These calculated values have been blurred a little, so none is exact

compound  case  functional  remark  binding energy (positive if they attract) (between neutral defects) [eV]
monoclinic HfO2  tin on the hafnium site neighboring strontium on the hafnium site  approximate HSE06  the host may rearrange around Sn_Hf–Sr_Hf(0); the host may rearrange around Sr_Hf(0)  0.54